* a-Ge0.49Al0.39La0.12O1.745: an ML model of a learned potential density 3.7 g/cm³
* scandium cobalt carbide ScCoC2 (P4/nmm, tetragonal): ML-r2SCAN meta-GGA estimated band gap 0.0 eV